A fitted model's guesses (not first-principles results)

## Ag6 Al2 Ga4 S3 Se9 (space group P2/m), interstitial Zn (Zn$_\text{i}$)
an ML model of the study of a defect (r2SCAN, against HSE06's band edges) results
remark: further charges may be stable
ΔE$_{f}$ of the defect at midgap under optimal growth conditions for its formation: 2.0 eV

## B2 O7 Pt2 (space group C2/m), Pt monovacancy (V$_\text{Pt}$), in the growth regime where the defect forms most readily
ML-r2SCAN with HSE06 band edges results
remark: further charges may be stable
defect formation energy E^f for a mid-gap Fermi level: 4.8 eV